These calculated values have been blurred a little, so none is exact.

Evaluating the segregation energy E$_{seg}$ from the InP interior for As- or P-site O at the In$_{0.5}$Ga$_{0.5}$As-on-InP(001) interface (1.43×10¹⁴/cm²) with approximate hybrid DFT (HSE06) gives about -0.06 eV.
Approximate DFT (r2SCAN) puts the segregation energy E$_{seg}$ from the AlAs interior for AlAs on (001) GaAs with O substitution for As at the interface (1.56×10¹⁴/cm²) (remark: a nearly equal site gives another shift) at about -0.1 eV.
The impurity energy at the interface relative to the Ge interior that approximate hybrid DFT (HSE06) assigns to P replacing Ge or Si at the interface between Ge and the Si(110) substrate (1.59×10¹⁴/cm²) is about 0.01 eV.
The approximate hybrid DFT (HSE06) number for the impurity energy at the interface relative to the Ge interior of the GaAs/Ge(001) heterojunction with Be replacing an interfacial Ge atom (1.55×10¹⁴/cm²) is -0.6 eV.
This section concerns Al_Ge or Al_Si at the Si$_{0.5}$Ge$_{0.5}$/Ge(001) heterointerface (1.55×10¹⁴/cm²) (remark: the alloy is an ordered stand-in), whose segregation energy E$_{seg}$ from the Si$_{0.5}$Ge$_{0.5}$ interior in approximate hybrid DFT (HSE06) is about -0.28 eV.
The approximate DFT (r2SCAN) value of the segregation energy E$_{seg}$ from the GaAs interior for Ga- or In-site B at the In$_{0.5}$Ga$_{0.5}$P-on-GaAs(001) interface (0.78×10¹⁴/cm²) is -0.09 eV.
For a system consisting of Cl as an interstitial at the interface of In0.25Ga0.75N on GaN(0001) (2.85×10¹⁴ per cm²), the approximate hybrid DFT (HSE06) segregation energy E$_{seg}$ from the In$_{0.25}$Ga$_{0.75}$N interior is about -0.31 eV.
The approximate DFT (r2SCAN) number for the impurity energy at the interface relative to the Ge interior of Br as an interstitial at the interface of Si0.5Ge0.5 on Ge(001) (0.78×10¹⁴ per cm²) (remark: the alloy is an ordered stand-in) is about -0.22 eV.
Using approximate hybrid DFT (HSE06), we find that the impurity energy at the interface relative to the Si interior for the Si$_{0.5}$Ge$_{0.5}$/Si(001) heterostructure with an interfacial Ge or Si atom replaced by P (1.69×10¹⁴/cm²) (remark: the alloy is an ordered stand-in) is 0.05 eV.
Checked the approximate hybrid DFT (HSE06) impurity energy at the interface relative to the Si interior for the Si$_{0.75}$Ge$_{0.25}$/Si(110) heterostructure with an interfacial Ge or Si atom replaced by Tl (1.19×10¹⁴/cm²) (remark: the alloy is an ordered stand-in) and got about -0.07 eV.
The segregation energy E$_{seg}$ from the GaAs interior that approximate DFT (r2SCAN) assigns to AlAs on (001) GaAs with Bi substitution for As at the interface (1.56×10¹⁴/cm²) is about 0.04 eV.
